compound	space group	system	method	remark	result
amorphous Ta20S80 (at.%)	-	-	ML-r2SCAN+rVV10	a learned potential made the glass	density 4.1 g/cm^3
Pm3Nb2O6	I4/mmm	(100) facet	ML-r²SCAN	-	E_vac − EF 2.5 eV
cubic magnesium germanide (110)/rhombohedral Ba3W2O9(01-12) junction	-	-	ML-r2SCAN+rVV10 with HSE06 band edges	-	valence-band edge of Mg2Ge above that of Ba3W2O9 4.4 eV
InTaS2	P-6m2	-	ML-r²SCAN	-	shear elastic modulus 29 GPa
Ge10H8O5	P-1	-	ML-r2SCAN+rVV10	-	hole effective mass 1.2 m0
β-Al0.75Ga1.25O3/β-AlGaO3 on β-In0.25Ga1.75O3(010)	-	-	an ML model of a dielectric-dependent hybrid + spin-orbit coupling	this method failed a lab check	conduction-band edge of β-AlGaO3 above that of β-Al0.75Ga1.25O3 0.3 eV
trivanadium silicide on an a-HfO2 substrate	-	-	ML-r²SCAN	a learned potential made the glass	unrelaxed Wad 2.8 J/m²
SbIO5	Cc	-	ML-HSE	-	static relative permittivity 15
AgLi2	Pmma	-	ML-r2SCAN+rVV10	-	compression modulus 34 GPa
bcc cobalt	-	dilute Cr solute	ML-r²SCAN	-	E_sol relative to the pure solute element 0.3 eV
TaO2(OH)	Cmm2	-	ML-r²SCAN	-	static relative permittivity 33
AgMn2CeBr6	I222	-	ML-r2SCAN+rVV10	-	predicted VBM–CBM gap 1.3 eV
amorphous Y59Co29Fe12 oxide	-	-	ML-r2SCAN+rVV10	a learned potential made the glass	density 5.3 g/cm^3
BeMgS2	P-4m2	-	ML-r2SCAN and r2SCAN+rVV10	-	static relative permittivity 7
ErGe6In	P4/mmm	(112) facet	ML-r²SCAN	-	surface energy per unit area 0.5 J/m²
Hf3Ni7	P-1	neutral Ni vacancy, at the Ni-rich extreme	ML-r²SCAN	-	formation enthalpy 1.4 eV